ML-r2SCAN+rVV10 gives Ge<sub>24</sub>H<sub>24</sub>N<sub>10</sub>O<sub>2</sub>Pd (space group P-1) an electron effective mass of 1.93 electron masses.

ML-r2SCAN+rVV10 gives the actinium cadmium phosphide AcCd<sub>3</sub>P<sub>3</sub> (space group R-3) an electron effective mass of 0.242 electron masses.

ML-r2SCAN predicts that BiGaTe2 (space group R3m) (at 300 K) has an isotopically pure lattice thermal conductivity of 1.07 W/(m K).

ML-r2SCAN on a learned potential's paths gives O migration by the vacancy mechanism in GaFeO3 (space group R32) (charge: -2, path: the easiest) a migration barrier of 1.07 eV.

ML-r2SCAN+rVV10 gives the (041) surface of intermetallic In<sub>2</sub>YZn (space group Cmcm) a work function of 3.98 eV.

ML-r2SCAN gives the (100) surface of Ag4UO5 (space group I4/m) (from the bulk band edges) an ionization energy of 5.41 eV.

ML-r2SCAN, quasi-harmonic to first order predicts that K2NaFeF6 (space group Fm-3m) has a mean linear thermal expansion at 300 K by r2SCAN of 30.2 10⁻⁶/K.

ML-r2SCAN+rVV10 with HSE06 band edges gives the Ca (001)/BeAl<sub>2</sub>O<sub>4</sub> (101) (olivine type) interface an electron barrier of 3.22 eV.

ML-HSE06 predicts that N incorporated on the Te sublattice in scandium indium telluride ScInTe<sub>3</sub> (space group Cmc2<sub>1</sub>) (remark: further charges may be stable) has a transition level above valence band (0/-1) of 0.03 eV.

ML-r2SCAN gives the (100) surface of intermetallic Mo<sub>3</sub>La<sub>2</sub> (space group Fddd) a work function of 2.69 eV.

ML-r2SCAN gives SrHf(BO<sub>3</sub>)<sub>2</sub> (space group R-3) (T = 300 K) an isotopically pure lattice thermal conductivity of 4.9 W/(m K).

ML-r2SCAN gives CsNaCaI3Br (space group Pmc21) an electronic permittivity by r2SCAN of 3.10.